None of the values below was calculated or measured; each is a machine-learned estimate of what the named method would yield. Some random noise has been added.

For the nearest-neighbour pair of C at a site normally held by O and one Zr atom in an interstitial position in ZnO (P63mc), we find the estimated HSE06 binding energy (drop in energy from two distant neutral defects to one neutral pair) to be about 3.79 eV.
This section concerns Y at a site normally held by Ti as a nearest neighbour of the Br_O substitutional defect in TiO2 (P42/mnm), whose pairing energy (isolated neutral defects minus neutral pair, positive if bound) in estimated HSE06 is 3.3 eV.
The value we adopt for the estimated HSE06 association energy (energy released on pairing, with all species neutral) of a single In atom replacing Ge paired with an interstitial Zr atom at nearest-neighbour distance in quartz-type GeO2 is 5.60 eV.
With the estimated HSE06 functional, the neutral-pair binding energy (positive when the pair is more stable than its separate neutral parts) for a single Na atom replacing B and one Co atom in an interstitial position on neighbouring sites in cubic BN works out to about 6.9 eV.
With exchange and correlation described by estimated HSE06, the binding energy (drop in energy from two distant neutral defects to one neutral pair) for the Zn interstitial and Bi substituting for Zn in adjacent positions in the ZnS (F-43m) lattice is about 1.49 eV.
Property: complex binding energy (sum of the two neutral formation energies minus that of the neutral pair); system: the Ru interstitial as a nearest neighbour of Zr occupying one Cu site in Cu2O; estimated HSE06 value: 2.1 eV.
In this work, the neutral-pair binding energy for Mo at a site normally held by Be with an extra Ti atom between lattice sites as its nearest neighbour in wurtzite BeO at the estimated HSE06 level is 0.94 eV.
Estimated HSE06 | Sb occupying one S site directly beside Ca on the Mo sublattice in monolayer MoS2 | neutral-state binding energy | 0.5 eV
According to estimated HSE06, the binding energy (cost of moving the two defects far apart, all species neutral) for Ca on the Al sublattice and Br at a site normally held by N in adjacent positions in the wurtzite AlN lattice equals about 4.76 eV.
When vanadium at an interstitial site and the S_i defect on neighbouring sites in bixbyite In2O3 is treated with estimated HSE06, the pair stabilization energy (energy saved by combining two neutral defects into a neutral complex) is 3.72 eV.
Within the estimated HSE06 approximation, the binding energy (separated minus paired, all defects neutral) for one As atom in place of a host O atom and interstitial O in adjacent positions in the rhombohedral LaAlO3 lattice takes the value 1.1 eV.
